H₄LiMoNO₄ (space group Pna2₁, orthorhombic)
functional: ML-r²SCAN, without spin-orbit coupling, over all directions
mean electron effective mass: 6.7 m_e

Zn2Te3O8 (space group C2/c)
functional: ML-r²SCAN
mean electron effective mass: 2.17 m_e

Sr2PrIrO6 (space group C2/m)
functional: ML-r²SCAN
mean electron effective mass: 2.43 m_e

C₆H₆AgN₃O₄ (space group P2₁/c, monoclinic)
functional: ML-r²SCAN+rVV10
mean electron effective mass: 5.0 m_e